Values estimated by a neural network for real and hypothetical materials:

ML-DFT-r2SCAN run on Y₅Ge₄Se in Immm finished: shear modulus = 44.2 GPa
ML-DFT-PBEsol run on Nb₂Zr₅B₄C₄ (01-15) surface in R-3m finished: surface energy = 2.67 J/m2